Q: What does ML-r²SCAN give for SrCuV$_2$O$_7$ in Pnma, #62?
A: The m$_{dh}$* is 12.9 m₀.